Estimated by a model fitted to DFT

Q: What does surrogate r2SCAN+rVV10 give for a tetragonal Mn₂Au(110)/cubic FeNi₃(100) junction?
A: The separation work is 3.87 J m⁻².

Task: estimate the surrogate r2SCAN+rVV10 result for a monoclinic V₂O₅(001)/tetragonal TeO₂(101) junction.
Answer: separation work 0.18 J m⁻²

Task: estimate the surrogate r2SCAN+rVV10 result for a trigonal Ni₂In₃(0001)/orthorhombic Ti₆Ge₅(011) junction.
Answer: separation work 2.43 J m⁻²

Q: What does surrogate r2SCAN+rVV10 give for a hexagonal Co(0001)/monoclinic Ba₂TiO₄(001) junction (remark: this method failed a lab check: work of separation)?
A: The separation work is 0.77 J m⁻².

Q: What does surrogate r2SCAN+rVV10 give for a cubic TaIr₃(111)/trigonal HfS₂(0001) junction (remark: this method failed a lab check: work of separation)?
A: The separation work is 1.26 J m⁻².

Q: What does surrogate r2SCAN+rVV10 give for a cubic Co₂FeSi(110)/orthorhombic Ca₃AsN(100) junction (remark: this method failed a lab check: work of separation)?
A: The separation work is 1.66 J m⁻².

Task: estimate the surrogate r2SCAN+rVV10 result for P42/mnm MgF2(100) on Pnnm PtO2(100).
Answer: separation work 2.45 J m⁻²

Task: estimate the surrogate r2SCAN+rVV10 result for a hexagonal Ru(101̄0)/cubic GeTe(111) junction (remark: this method failed a lab check: work of separation).
Answer: separation work 2.61 J m⁻²

Task: estimate the surrogate r2SCAN+rVV10 result for a cubic NdZn(100)/cubic CuCl(110) junction (remark: this method failed a lab check: work of separation).
Answer: separation work 2.16 J m⁻²

Task: estimate the surrogate r2SCAN+rVV10 result for a cubic ErSb(100)/orthorhombic LaInO₃(001) junction (remark: this method failed a lab check: work of separation).
Answer: separation work 1.26 J m⁻²

Q: What does surrogate r2SCAN+rVV10 give for a rhombohedral CdCl₂(0001)/monoclinic LuTaO₄(010) junction?
A: The separation work is 0.27 J m⁻².

Q: What does surrogate r2SCAN+rVV10 give for P-6m2 TaN(10-11) on Fd-3m Co3O4(110) (remark: this method failed a lab check: work of separation)?
A: The separation work is 4.18 J m⁻².

Task: estimate the surrogate r2SCAN+rVV10 result for a hexagonal Dy(0001)/trigonal CaMg₂N₂(0001) junction (remark: this method failed a lab check: work of separation).
Answer: separation work 1.71 J m⁻²

Task: estimate the surrogate r2SCAN+rVV10 result for a tetragonal Zr₃Te(100)/orthorhombic Ir₃Si₄(100) junction.
Answer: separation work 3.39 J m⁻²

Q: What does surrogate r2SCAN+rVV10 give for a cubic Ir₂P(100)/rhombohedral PrAlO₃(011̄2) junction (remark: this method failed a lab check: work of separation)?
A: The separation work is 1.91 J m⁻².

Q: What does surrogate r2SCAN+rVV10 give for a trigonal ZrS₂(0001)/trigonal MgI₂(0001) junction?
A: The separation work is 0.23 J m⁻².